Estimates, from a fitted model

# ML-estimated Debye temperature [kelvins]
Co0.8Ni0.2F2 = 430
Cs0.2Na0.8O2 = 260
FeTe4 = 200
BaRu2Si2 [I4/mmm] = 300
B1.8124O0.1576Ti = 1100
LaGa2Rh0.1Ir2.9 = 330
Nb2.35Mn0.65 = 330
Mn0.9Ti0.1 = 440
Au0.77Co0.23 = 190
hexagonal Cr6 Rb2 Te6 [P63/m] = 180
Pt1 S1 Zn1 = 250
GdRh3C0.8B0.2 = 320
N1.98O0.02 = 87
MgCd4S0.5Se4.5 = 190
In1 Pd1 Sc1 = 250
Pt2 Sn1 = 220
CrEr0.01C0.99O3 = 630
Ga0.3In0.7Se = 190
Gd0.445La0.445Al4P12 = 460
Cs2 Cu3 H8 O16 Si8 = 320
tetragonal Gd1 K1 O2 [I41/amd] = 370
NbAuTi = 290
LuSrNiO4 = 380
La0.8Nd0.2Cu0.4Te2 = 210
In3MnRh = 230
Ca0.1Mg0.9O = 860
As8 Ba7 Ge3 Ni2 = 230
Nb20Si3.9Ru5.7N0.4 = 410
Co1.125Fe0.125Ge = 410
tetragonal Fe0.8333Ru0.0347Ge2 [P4/mmm] = 410
AlOLa = 350
Ga18 I2 Mg3 = 240